Estimates for ideal, clean interfaces

With ML-r²SCAN+rVV10, we obtain for SnNb2O6(100) covered by Ti3Al(0001) (remark: this method failed a lab check: work of separation) a work of separation of 1.72 J m⁻².
Calculations on Lu(10-10) covered by Zr(10-11) with ML-r²SCAN+rVV10 yield a work of separation of 3.07 J m⁻².
With ML-r²SCAN+rVV10, we obtain for Al(111) on TiAl-terminated Ti3AlC(001) (antiperovskite type) (remark: this method has passed no lab check, and failed one on pairs that react) a work of separation of 2.44 J m⁻².
With ML-r²SCAN+rVV10, we obtain for KCl(100) covered by cubic CdSe(110) a work of separation of 0.21 J m⁻².